Machine-learning estimates for materials that may not exist (not simulated directly)

Crystal  Symmetry  System  Method  Remark  Result
Zn2Co3P  R-3m  -  ML-DFT-r2SCAN  -  formation energy per atom -0.1 eV/atom
KBa2AsO  Pnma  -  ML-r²SCAN+rVV10  -  conduction-band effective mass 0.4 mₑ
Ag$_{2}$CeTe$_{3}$  No. 12  -  ML-DFT-r2SCAN  -  r2SCAN-calculated ε$_{inf}$ 13
La$_{3}$AlC$_{3}$  No. 51  (012) surface plane  ML-DFT-r2SCAN  -  electron work function 2.4 eV
Na$_{4}$Ca$_{2}$MgNiF$_{12}$  No. 65  -  ML-DFT-HSE06  -  estimated VBM–CBM gap 6.5 eV
Cu$_{3}$Co$_{3}$Se$_{8}$  No. 166  (10$\bar{1}$7) surface plane  ML-r²SCAN+rVV10  -  E$_{surf}$ 0.8 J/m²
amorphous C50Ti40Sc10 oxide  -  -  ML-r²SCAN+rVV10  a learned potential made the glass  material density 3.3 g cm⁻³
Sc$_{8}$CoAl$_{3}$  No. 186  -  ML-DFT-r2SCAN  -  plasma frequency 0.9 eV
glassy Ge–Sb–Se–S (3 at.% Ge, 25 at.% Sb, 13 at.% Se and 59 at.% S)  -  -  ML-r²SCAN with HSE06's shift  a learned potential made the glass; this method failed a lab check  estimated E$_{g}$ (Tauc) 1.7 eV
Al2AgHgP4S12  P21/c  -  ML-DFT-r2SCAN  -  B$_{0}$ 23 GPa
K2Be2CuO4  P42/m  -  ML-DFT-r2SCAN  -  formation energy per atom -2.0 eV/atom
InAs/InAs$_{0.5}$P$_{0.25}$Sb$_{0.25}$ heterojunction on a (001) GaAs substrate  -  -  ML-HSE06 + SOC  this method failed a lab check  valence band offset E$_{v}$(first layer) − E$_{v}$(second layer) -0.3 eV
Ca$_{3}$Al$_{2}$Fe$_{3}$Ni$_{3}$  No. 102  -  ML-DFT-r2SCAN  -  direction-averaged coefficient of linear thermal expansion (CLTE) at 300 K 13 10⁻⁶/K
Ca$_{3}$Ti$_{2}$O$_{7}$  No. 139  Pt at the Ti position, in the growth that favours it most  ML-r²SCAN with HSE06 band edges  further charges may be stable  ΔH$_{f}$ (E$_{F}$ = E$_{VBM}$ + E$_{g}$/2) 0.3 eV
iron (Fe)  No. 229  dilute solid solution of calcium  ML-DFT-r2SCAN  -  solution enthalpy referenced to the pure solute element 3.5 eV
K$_{2}$ScCrS$_{4}$  No. 10  -  ML-r²SCAN+rVV10  -  valence-band hole effective mass 1.1 mₑ
CaSi/Ge(110) metal-semiconductor junction  -  -  ML-r²SCAN with HSE06 band edges  this method failed a lab check  Φ$_{Bn}$ 0.6 eV
glassy Si-Al-Ca-O-N (cation ratio Si:Al:Ca = 54:41:5, N/(N+O) = 0.5)  -  -  ML-DFT-r2SCAN  a learned potential made the glass  static dielectric constant 8
Gd2GaCoO6  P21/c  -  ML-DFT-HSE06  -  high-frequency relative permittivity 4.9
cubic SrF$_{2}$(111) on monoclinic Ag$_{2}$SiS$_{3}$(001)  -  -  ML-r²SCAN+rVV10 with HSE06 band edges  -  valence band offset E$_{v}$(film) − E$_{v}$(substrate) -3.7 eV
Sn$_{0.125}$Si$_{0.875}$/ZnSe heterojunction on a (110) Ge substrate  -  -  ML-HSE06 + SOC  this method failed a lab check  conduction band offset E$_{c}$(second layer) − E$_{c}$(first layer) 0.3 eV
TaPt$_{3}$/Si(110) metal-semiconductor junction, with interfacial Ge  -  -  ML-r²SCAN with HSE06 band edges  this method failed a lab check  Φ$_{Bn}$ 0.6 eV
Hf$_{5}$Si$_{3}$/Ga$_{2}$AsSb(110) metal-semiconductor junction  -  -  ML-DFT-r2SCAN  -  interfacial energy per unit area (γ$_{int}$) 0.6 J/m²
BaNiTe$_{2}$  No. 63  (001) surface plane  ML-DFT-r2SCAN  -  electron work function 4.1 eV